ML estimates for materials that may not exist.

Formula; Symmetry; Theory; Estimated energy band gap [eV]
Sn2Ge3As2; Pnma; ML-hybrid DFT (HSE06); 0.34